Approximate values from a learned model for possibly hypothetical materials (not calculations):

Calculations on V3Pd in contact with ZnO(000-1) with ML-r²SCAN yield an interface energy of -1.23 J/m².